1. BiSb7 (space group Pm): ML-r2SCAN+rVV10 modulus of rigidity 22.0 GPa
2. CsTbHgPo3 (space group Cmcm): ML-r2SCAN+rVV10 ΔH_f -0.98 eV atom⁻¹
3. CdS/Cd0.5625Mg0.4375S0.75Se0.25 heterostructure, coherently strained to (001)-oriented InP: ML-HSE06+SOC (remark: this method failed a lab check) electron barrier from CdS into Cd0.5625Mg0.4375S0.75Se0.25 0.50 eV
4. a-Ge–Si–Te–S (11 at.% Ge, 10 at.% Si, 39 at.% Te and 40 at.% S): ML-r2SCAN+rVV10 (remark: a learned potential made the glass) mass per unit volume 3.86 g/cm3
5. P3At2H12Br (space group P-1): ML-r2SCAN+rVV10 CBM effective mass 0.51 m_e
6. Sn-terminated CaSnO3(010)/Re(0001) interface: ML-r2SCAN+rVV10 with HSE06 band edges Schottky barrier to the conduction band 1.20 eV
7. W5Si3(110) (I4/mcm) on a BiOCl(001) (P4/nmm) substrate: ML-r2SCAN+rVV10 (remark: this method failed a lab check) work of separation 0.58 J/m²
8. BiI4 (space group C2/m): ML-r2SCAN+rVV10 hole effective mass 1.68 m_e
9. film of crystalline TaC on Al2O3: ML-DFT-r2SCAN (remark: a learned potential made the glass; this method failed a lab check) effective workfunction Φ_eff 3.80 eV
10. RbAuS3 (space group C2/c), (20-1) face: ML-DFT-r2SCAN surface energy γ 0.16 J/m²
11. Cs2TlMoF6 (space group Fm-3m), (331) face: ML-r2SCAN+U surface energy γ 0.27 J/m²
12. Sc3CuTe5 (space group Cmcm): ML-r2SCAN, quasi-harmonic to first order average linear CTE at 300 K (r2SCAN) 14.8 ppm/K
13. TaPd4IrNi4 (space group Cmmm), (010) face: ML-DFT-r2SCAN WF 4.74 eV
14. a-SiTaOx (Si:Ta = 56:44): ML-DFT-r2SCAN (remark: a learned potential made the glass) estimated E_gap (incl. tail states) 4.03 eV
15. SrCuF4 (space group I4/mcm): ML-r2SCAN and HSE06 high-frequency relative permittivity 2.20
16. a-Si-Ba-Al-O-N (cation ratio Si:Ba:Al = 77:17:6, N/(N+O) = 0.77): ML-DFT-r2SCAN (remark: a learned potential made the glass) static relative permittivity 9.8
17. GaAs/Al0.0625Ga0.9375As heterostructure, coherently strained to (001)-oriented InP: ML-HSE06+SOC (remark: this method failed a lab check) hole barrier from GaAs into Al0.0625Ga0.9375As 0.03 eV
18. ScPt(BS3)2 (space group P-1): ML-DFT-HSE06 estimated VBM–CBM gap 0.72 eV
19. CaBaSeTe (space group P3m1), (11-20) face: ML-DFT-r2SCAN E_vac − E_VBM 4.67 eV
20. Ba2Sr2Bi8V7MoO32 (space group C2): ML-r2SCAN+U modulus of rigidity 56 GPa
21. K3NaU4Ag4S12 (space group Pmmm): ML-DFT-r2SCAN modulus of rigidity 21.1 GPa
22. K6Sr2IrRh4S8O9 (space group P3): ML-DFT-r2SCAN hole effective mass 6.9 m_e
23. BiAlV2O8 (space group P-3m1): ML-r2SCAN, averaged at 300 K, over all directions average hole effective mass 1.93 m_e
24. α-In2Se3 monolayer (tetrahedral In down) contacted by Ta2Se: ML-r2SCAN+rVV10 with HSE06 band edges (remark: this method failed a lab check) Schottky barrier to the conduction band 0.13 eV